ML-r2SCAN+rVV10 predicts that the TiNbTe$_4$ bilayer (remark: this method failed a lab check) has a work of adhesion (W$_{ad}$) of 0.371 J m-2.
ML-r²SCAN gives amorphous Al62N30Pd8 (remark: a learned potential made the glass) a density ρ of 3.32 g/cc.
ML-HSE06 with spin–orbit coupling gives the junction between Al$_{0.125}$Ga$_{0.875}$As$_{0.8125}$P$_{0.1875}$ and ZnSeTe (31.25% Te) on a (001) GaAs substrate (remark: this method failed a lab check) an E$_c$(second layer) - E$_c$(first layer) of 0.03 eV.
ML-HSE06 gives N on O's site in Sb4ON6 (P-1) (remark: further charges may be stable) a (-/0) thermodynamic transition level above the valence band edge of 0.50 eV.